A fitted model's guesses

According to ML-r2SCAN, MgYAsO (R-3m) (remark: without LO-TO splitting) has a highest phonon wavenumber at q = 0 (without LO–TO splitting) of 471 1/cm.
At the ML-HSE06 + SOC level, the interface of In0.5625Ga0.4375As with In0.5625Al0.4375As0.6875Sb0.3125 on a (110) GaP substrate (remark: this method failed a lab check) shows a valence band offset ΔE_v (positive if lower in In0.5625Al0.4375As0.6875Sb0.3125) of -0.28 eV.
According to ML-r²SCAN with HSE06 band edges, K on Ba's site in Ba2Mg(BO3)2 (R-3m) (remark: further charges may be stable) has an ε(0/-) − E_v of 0.92 eV.
According to ML-r²SCAN+rVV10, Al(001) on NaTaO3(001) (orthorhombic perovskite structure) (remark: this method failed a lab check) has an interfacial work of separation of 1.14 J/m².
At the ML-r²SCAN+rVV10 level, InMg2AgTe4 (Pmn21) (temperature: 300) shows an isotope-pure κ_ph at T = 300 K, averaged over directions (BTE, r2SCAN) of 2.03 W/(m K).
According to ML-HSE06 + SOC, the interface of In0.5625Al0.4375As0.3125Sb0.6875 with InP0.625Sb0.375 on a (001) AlAs0.1875Sb0.8125 substrate (remark: this method failed a lab check) has a valence band offset ΔE_v (positive if lower in InP0.625Sb0.375) of 0.18 eV.
According to ML-r²SCAN+rVV10, Rb3OI (P63/mmc) has an electron effective mass m* of 0.35 m₀.
At the ML-r2SCAN level, HgTa2 (I4/mmm) shows a ΔH_f of 0.11 eV per atom.
At the ML-r²SCAN+rVV10 level, the (160) surface of ZnTcO3F3 (Pmn21) (from the bulk band edges) shows a valence band maximum below the vacuum level of 8.99 eV.
According to ML-HSE06 + SOC, the interface of In0.5625Ga0.4375P with GaP0.875Sb0.125 on a (001) In0.25Al0.75P substrate (remark: this method failed a lab check) has a valence band offset ΔE_v (positive if lower in GaP0.875Sb0.125) of -0.25 eV.
At the ML-HSE06 level, K4CaGe2Se6 (C2) shows an estimated bandgap of 3.05 eV.
According to ML-HSE06 + SOC, the interface of Zn0.8125Mg0.1875Te with Hg0.375Cd0.625Se on a (001) GaSb substrate (remark: this method failed a lab check) has a conduction band offset ΔE_c (positive if lower in Zn0.8125Mg0.1875Te) of -1.58 eV.